# Machine-learning estimates (not calculations)

With ML-HSE06, we obtain for La₄N₂Se₃ (C2/c, No. 15) a predicted Eg^dir of 2.46 eV.

With ML-HSE06, we obtain for Sr3GeSe4 (Pmn21) a predicted Eg^dir of 2.73 eV.

With ML-r²SCAN+rVV10, we obtain for C₁₂H₁₁Cl₂HgNOS (P1̄, No. 2) a predicted Eg^dir of 2.82 eV.

With ML-HSE06, we obtain for ordered Zn₀.₅Hg₀.₅SnO₂ (P1̄, No. 2) a predicted Eg^dir of 2.06 eV.

With ML-HSE06, we obtain for SrIn4O8 (R-3m) a predicted Eg^dir of 1.99 eV.

Calculations on HgF₄ (P2₁2₁2₁, No. 19) with ML-r²SCAN+U yield a predicted Eg^dir of 1.36 eV.

With ML-r²SCAN+rVV10, we obtain for Y₇LuH₁₄S₁₄Cl₁₀ (P1̄, No. 2) a predicted Eg^dir of 3.20 eV.

With ML-HSEsol, we obtain for NbUO₅ (P1̄, No. 2) a predicted Eg^dir of 3.04 eV.